formula  symmetry  method  energy of formation [eV/atom]
NiP2O6  P-31m  ML-DFT-r2SCAN  -1.99